Surrogate-model predictions for real and hypothetical materials (not simulated directly).

ML-r2SCAN and r2SCAN+rVV10 run on LiCuSb2Te4 [R3m] finished: electronic permittivity = 22.7